ML-HSE06 predicts that CeLiRbO3 in Cmcm, #63 has a predicted E_g of 4.24 eV.

ML-HSE06 predicts that Cs3LaY2Te6 in C2/m has a predicted E_g of 2.09 eV.

ML-HSE06 gives K4Cu2Te2S in P31 a predicted E_g of 2.27 eV.

ML-HSE06 predicts that RbK2Bi2InS6 in P-3m1 has a predicted E_g of 2.22 eV.

ML-HSE06 predicts that Ag29CaZnO(CN2)15(NH2) in Cm has a predicted E_g of 2.21 eV.

ML-HSE06 gives iridium trioxide in P6322, #182 a predicted E_g of 0.00 eV.

ML-HSE06 predicts that InLaSb2 in P4/mmm, #123 has a predicted E_g of 0.00 eV.

ML-HSE06 gives Sc2MnBaS5 in Pnma, #62 a predicted E_g of 2.35 eV.